Estimates, from a fitted model

Table. ML-estimated band gap [electron volts].
Sr2MgGa2O6 | 4.95
La0.41Y0.59H3 (Fm-3m) | 2.26
Ba5.95Eu0.05Sn7S20 | 1.86
Sb4.6Ru0.4IO7 | 1.78
Sr3Bi2TeO9 (P-3c1) | 2.54
Li2CdGeS3.92Se0.08 | 3.12
KNi2BBr2O3 (R32) | 3.57
CrO5PSr | 2.96
Mn2Os2O7 | 0.62
CrCsOF | 2.57
Tl2.4Ag1.6GeS4 | 2.11
Hf(WS4)2 | 1.70
KZnLuS3 | 3.36
Li4SiSe4 | 3.41
TbInTe3 | 0.89
CaC6N8 | 5.02
GaAgGe3Te8 | 0.65
CuGa0.26In0.74Te2 | 1.07
CeK0.97Rb0.03Se4 | 1.54
Yb2MnZnO6 | 2.04
Mg2Si0.25Ge0.75 | 0.70
K2Se5 | 1.64
KTa3Se2O12 | 3.98
TlBiO3 | 1.95
Sc0.13Al0.87N (P63mc) | 5.45
Ti(CO3)2 | 3.43
CsBe2B3O7 (Pmn21) | 7.58
YTlSe2 (P63/mmc) | 1.56
As0.85P0.15 | 0.37
Cs0.6Rb0.4SnI3 | 1.39
BaHgGeTe4 (Ama2) | 1.25
LiIn5PbO9 (P21/c) | 3.16